Rough figures, taken from calculations and perturbed at random

BN (F-43m), Be on B's site next to S on N's site / approximate HSE06 hybrid DFT / binding energy of the complex (energy cost of separating the pair) for Be_B[-] + S_N[+] → (Be_B-S_N)[0]: 0.36 eV
quartz (silicon dioxide) (P3_221, No. 154), substitutional N on the O site next to substitutional Al on the Si site (N_O–Al_Si) / approximate HSE06 hybrid DFT / binding energy of the complex (energy cost of separating the pair) for Al_Si[-] + N_O[0] → (Al_Si-N_O)[-]: -0.16 eV
o-hafnia (Pca2_1, No. 29), substitutional La on the Hf site next to substitutional C on the O site (La_Hf–C_O) / approximate HSE06 hybrid DFT (remark: the host may rearrange around C_O–La_Hf(+5); C_O–La_Hf(+5) may not be converged; the host may rearrange around C_O(+6); C_O(+6) may not be converged) / binding energy of the complex (energy cost of separating the pair) for C_O[6+] + La_Hf[-] → (C_O-La_Hf)[5+]: 1.29 eV
θ-Al2O3 (C2/m), Mg on Al's site next to interstitial H / approximate HSE06 hybrid DFT / binding energy of the complex (energy cost of separating the pair) for Mg_Al[0] + H_i[+] → (Mg_Al-H_i)[+]: 0.48 eV
monoclinic HZO (HfZrO4) (Pc, No. 7), substitutional Ta on the Hf site next to substitutional F on the O site (Ta_Hf–F_O), an ordered alloy / approximate HSE06 hybrid DFT / binding energy of the complex (energy cost of separating the pair) for neutral pair from neutral constituents: 0.44 eV
wurtzite AlN (P63mc), Be on Al's site next to Mg on Al's site / approximate HSE06 hybrid DFT / binding energy of the complex (energy cost of separating the pair) for Fermi level at the valence band maximum: 0.02 eV
beta-silicon nitride, substitutional Mg on the Si site next to substitutional Mg on the Si site (Mg_Si–Mg_Si) / approximate HSE06 hybrid DFT (remark: the host may rearrange around Mg_Si–Mg_Si(+1); a lower state of Mg_Si–Mg_Si(+1) may be missing) / binding energy of the complex (energy cost of separating the pair) for Mg_Si[0] + Mg_Si[0] + h⁺ → (Mg_Si-Mg_Si)[+]: 2.06 eV
rutile titania (P4_2/mnm, No. 136), Ca interstitial migration, q=+2 / approximate r2SCAN meta-GGA (remark: The test that the top is a first-order saddle didn't settle) / energy barrier for migration along [0 0 1]: 1.19 eV